Rough figures, taken from calculations and perturbed at random.

The VBO (Ag2SO4 relative to Ga2AsP) for a film of orthorhombic Ag2SO4(011) on tetragonal Ga2AsP(100) [zincblende (110)], according to approximate r2SCAN+rVV10 with HSE06 band edges, is -2.20 eV.
The short answer is that the approximate DFT-HSE06 (0/+1) level relative to the valence band maximum for V(Sn)–Ta(Sn) in rutile SnO2 (P42/mnm, tetragonal) (remark: Ta_Sn–v_Sn(+1) can rearrange into a lower defect; the host may rearrange around Ta_Sn–v_Sn(+1); the host may rearrange around Ta_Sn–v_Sn(0); Ta_Sn–v_Sn can rearrange into a lower defect) is 1.3 eV.
In approximate DFT-HSE06, the (+1/+2) level relative to the valence band maximum associated with V(N)–C(N) in zinc-blende BN (remark: C_N–v_N can rearrange into a lower defect) is about 1.2 eV.
With the approximate DFT-HSE06 functional, the metastable (−1/0) level's depth below the conduction band minimum for Al on Hf's site next to Sc on Hf's site in monoclinic HfO2 (P21/c) (remark: the host may rearrange around Al_Hf–Sc_Hf(0)) works out to about 3.91 eV.
The predicted Em along [0 0 1] for diffusion of the C(O)-V(O) complex in SiO2 (P3221, trigonal, α-quartz, -2 charge state) (remark: The r2SCAN search in the smaller supercell gave a path whose top lies 0.4 eV above this path's highest saddle in that same cell; In r2SCAN a form with the empty site further from the guest, or the host further rearranged, lies up to 0.8 eV below the lowest compact form; The r2SCAN search in 72 sites also met a path whose top is at only about 4.2 eV; The lowest form's or the saddle's largest moves, in the smaller cell and then in HSE06, add up to over 0.8 Å, so HSE06's value is less sure), using approximate DFT-HSE06, is about 4.6 eV.
In the approximate DFT-HSE06 description of Hf(In)–Hf(In) in bixbyite In2O3 (Ia-3, cubic), the binding energy Eb (neutral defects, > 0 is attractive) is 0.0 eV.
If approximate DFT-HSE06 is used for V(O)–Y(Ti) in anatase (TiO2) (remark: Y_Ti–v_O(+1) is lower with its parts further apart), the resulting binding energy Eb (neutral defects, > 0 is attractive) is about 3.0 eV.
For a film of orthorhombic PtF4(010) on monoclinic ZrO2(110), we find the approximate r2SCAN+rVV10 with HSE06 band edges VBO (PtF4 relative to ZrO2) to be about -1.03 eV.
Method: approximate HSE06 + spin-orbit coupling; property: VBO (GaAs0.9375P0.0625 relative to In0.625Ga0.375As0.25P0.75); structure: a GaAsP (P fraction 0.0625)/In0.625Ga0.375As0.25P0.75 heterostructure on GaAs0.9375P0.0625(001); value: about 0.22 eV.
